# Output of a DFT surrogate for real and hypothetical materials

[ML-r2SCAN+rVV10] Cmc2₁ MoP₂(021)/I-42d AgGaTe₂(101) (remark: this method failed a lab check): interfacial work of separation = 0.9 J/m^2
[ML-r2SCAN+rVV10] P-4m2 InGaSb₂(100) [zincblende (110)]/F-43m InP(110) (remark: this method failed a lab check): interfacial work of separation = 1.0 J/m^2
[ML-r2SCAN+rVV10] Fd-3m C(110)/I4/mmm Ba₃In₂O₆(001) (remark: this method failed a lab check): interfacial work of separation = 0.9 J/m^2
[ML-r2SCAN+rVV10] P4/mmm FeNi(001)/C2/c Y₂SiO₅(10-1) (remark: this method failed a lab check): interfacial work of separation = 1.4 J/m^2
[ML-r2SCAN+rVV10] Fm-3m Rh(111)/Cc Ga₂Se₃(010) (remark: this method failed a lab check): interfacial work of separation = 1.9 J/m^2
[ML-r2SCAN+rVV10] Fm-3m Au(100)/Fm-3m Co₂FeAl(100) (remark: this method failed a lab check): interfacial work of separation = 3.6 J/m^2
[ML-r2SCAN+rVV10] R-3c TeO₃(01-12)/F-43m ZnTe(100) (remark: this method failed a lab check): interfacial work of separation = 2.0 J/m^2
[ML-r2SCAN+rVV10] I4₁/amd YSi₂(001)/P4₂/mnm MgSb₂O₆(001), coincidence cell 2 (remark: this method failed a lab check): interfacial work of separation = 3.8 J/m^2
[ML-r2SCAN+rVV10] Fm-3m Cu(111)/R-3m GaGeTe(0001) (remark: this method failed a lab check): interfacial work of separation = 0.8 J/m^2
[ML-r2SCAN+rVV10] R-3m RbSmO2(0001) on Cmcm KCuO2(110) (remark: this method failed a lab check): interfacial work of separation = 0.5 J/m^2
[ML-r2SCAN+rVV10] Fm-3m Fe₃Al(111)/Cmmm BiTi₈O₇(010) (remark: this method failed a lab check): interfacial work of separation = 2.8 J/m^2
[ML-r2SCAN+rVV10] P21 Te2O5(001) on P21/c Ba3As14(010) (remark: this method failed a lab check): interfacial work of separation = 0.8 J/m^2